Surrogate-model predictions

compound & symmetry & system & method & remark & result \\
\hline
monoclinic HfO2 & - & nitrogen at an oxygen site beside beryllium substituting for hafnium & estimated HSE06 & shallow levels aren't counted & E(+1/0) − E_VBM 2.57 eV \\
3C-SiC & F-43m & Ni_i interstitial beside a silver atom occupying a silicon site & surrogate HSE06 & shallow levels aren't counted & energy of the +1/0 transition above the valence band top 0.43 eV \\